Task: estimate the ML-r²SCAN+rVV10 result for monoclinic MgCoSb6 (C2/c).
Answer: formation energy -0.06 eV atom⁻¹

Task: estimate the ML-r2SCAN result for monoclinic Nb3V2Se4 (C2/m).
Answer: formation energy -0.79 eV atom⁻¹